Estimated by a model fitted to DFT

Within estimated r²SCAN+rVV10, a NbGa3 (001)/MgTe (11-20) junction (remark: this method failed a lab check: work of separation) is found to have a separation work of 1 J/m².